Estimated by a model fitted to DFT

ZrTe (10-10)/Co<sub>2</sub>MnSn (100) stack / ML-predicted r2SCAN+rVV10 / W<sub>sep</sub>: 1.87 J m-2
NaYS<sub>2</sub> (0001)/Ba<sub>2</sub>PCl (0001) stack / ML-predicted r2SCAN+rVV10 / W<sub>sep</sub>: 0.15 J m-2